Surrogate-model predictions

[surrogate HSE06] tetragonal SrTiO3, In_Ti-Nb_Sr pair: charge-conserving binding energy for In_Ti(-1) + Nb_Sr(+2) → In_Ti–Nb_Sr(+1) = 0.14 eV
[estimated HSE06] ferroelectric orthorhombic HfO2, H atom at an interstitial site beside As in place of one O atom: binding energy (positive if they attract) (As_O(+3) + H_i(+1) → As_O–H_i(+4)) = -0.12 eV
[ML-HSE06] β-Ga2O3, Ti replacing a Ga atom paired with a Co_i interstitial: pair binding energy at total charge +3 = -0.93 eV
[ML-estimated HSE06] zinc-blende GaAs, nearest-neighbor pair of a Cu interstitial and interstitial Be: pair binding energy for a Fermi level at the valence band's top = -0.39 eV
[ML-HSE06] diamond (C), As_C-Sb_C pair: binding energy (Fermi level at mid-gap) = -3.7 eV
[ML-HSE06] wurtzite GaN, vacancy left by a missing Ga atom adjacent to an empty Ga lattice site: energy lowering upon pairing, v_Ga(-1) + v_Ga(-1) → v_Ga–v_Ga(-2) = 0.76 eV
[ML-estimated HSE06] zinc-blende CdTe in F-43m, single Cr interstitial adjacent to the V_Te defect: complex binding energy, v_Te(+2) + Cr_i(0) → v_Te–Cr_i(+2) = 0.49 eV
[ML-estimated HSE06] rock-salt MgO, complex of Te at a site normally held by O and Ga on the O sublattice at nearest-neighbour separation: reaction energy gain for Ga_O(0) + Te_O(0) → Ga_O–Te_O(0) = 1.09 eV